Estimated by a model fitted to DFT

{"compound": "LaMg₃(111) deposited on rubidium telluride (111)", "method": "estimated r2SCAN+rVV10", "remark": "this method failed a lab check: work of separation", "work of separation [J/m²]": 0.46}
{"compound": "Ta₅Ge₃(101) deposited on hexagonal gallium nitride (112̄0)", "method": "estimated r2SCAN+rVV10", "remark": "this method failed a lab check: work of separation", "work of separation [J/m²]": 2.83}
{"compound": "niobium phosphide (001) deposited on lithium zinc phosphide (110)", "method": "estimated r2SCAN+rVV10", "remark": "this method failed a lab check: work of separation", "work of separation [J/m²]": 2.38}
{"compound": "LaPt₂(110) deposited on zinc selenide (110)", "method": "estimated r2SCAN+rVV10", "remark": "this method failed a lab check: work of separation", "work of separation [J/m²]": 1.47}
{"compound": "gadolinium antimonide (100) deposited on LaMg(100)", "method": "estimated r2SCAN+rVV10", "work of separation [J/m²]": 1.88}
{"compound": "barium peroxide (001) deposited on monoclinic bismuth vanadate (010)", "method": "estimated r2SCAN+rVV10", "work of separation [J/m²]": 0.74}
{"compound": "Pmmn Ag3Sn(100) on R-3m MoB2(10-14)", "method": "estimated r2SCAN+rVV10", "work of separation [J/m²]": 2.19}
{"compound": "Sr(001) on Ti-ended Ti3SiC2(0001) (312 MAX structure)", "method": "estimated r2SCAN+rVV10", "remark": "this method has passed no lab check, and failed one on pairs that react", "work of separation [J/m²]": 1.58}
{"compound": "body-centered cubic tungsten(110) deposited on bismuth dioxide (100)", "method": "estimated r2SCAN+rVV10", "remark": "this method failed a lab check: work of separation", "work of separation [J/m²]": 3.87}
{"compound": "lead telluride (110) deposited on tin dioxide (100)", "method": "estimated r2SCAN+rVV10", "work of separation [J/m²]": 0.87}
{"compound": "tantalum tetratelluride (100) deposited on scandium niobate (111̄)", "method": "estimated r2SCAN+rVV10", "remark": "this method failed a lab check: work of separation", "work of separation [J/m²]": 0.4}
{"compound": "Pm-3n Nb3Au(110) on R-3m PtCoO2(0001)", "method": "estimated r2SCAN+rVV10", "work of separation [J/m²]": 6.8}